# Predictions of a model fitted to DFT for known or invented materials

[ML-r2SCAN] Cu12Hf26N39 [P-3], (0001) surface: work function Φ = 5.01 eV
[ML-r2SCAN] Mg2Ni3Al2 [I4/mmm], (105) surface: work function Φ = 4.13 eV
[ML-r2SCAN] Cu6O26Ru3W4 [P-1], (10-1) slab: work function Φ = 6.56 eV
[ML-r2SCAN+rVV10] Gd3O12Pt2Si4 [I41/a], (112) slab: work function Φ = 4.52 eV
[ML-r2SCAN] Co5Zn [P-62m], (10-10) slab: work function Φ = 4.58 eV
[ML-r2SCAN] BaPt3Ge2 [Pmm2], (103) surface: work function Φ = 3.61 eV
[ML-r2SCAN] Te5Ti4 [C2/m], (31-2) slab: work function Φ = 4.25 eV
[ML-r2SCAN] Al5ZrIr3 [Cmcm], (110) surface: work function Φ = 4.20 eV